Predictions of a model fitted to DFT (not first-principles results)

Q: What does ML-HSE06 give for monoclinic Ba3UN4 in #13?
A: The predicted E_g is 1.90 eV.

Q: What does ML-HSE06 give for orthorhombic Zn8Sn7GeAs16 in #65?
A: The predicted E_g is 0.28 eV.

Task: estimate the ML-HSE06 result for rhombohedral MnIrPd3Se3S3 in #146.
Answer: predicted E_g 0.00 eV

Task: estimate the ML-HSE06 result for orthorhombic RbLaZnS3 in #63.
Answer: predicted E_g 3.64 eV

Task: estimate the ML-HSE06 result for orthorhombic SnCo2F11 in #72.
Answer: predicted E_g 2.32 eV

Q: What does ML-HSE06 give for Rb2AgFeBr6 in I4/mmm?
A: The predicted E_g is 1.25 eV.

Q: What does ML-GW (G0W0@r²SCAN) give for CaMnBr6 in R-3?
A: The predicted E_g is 1.69 eV.

Q: What does ML-HSE06 give for orthorhombic Li2CuO2 (lithium cuprate) in #71?
A: The predicted E_g is 3.58 eV.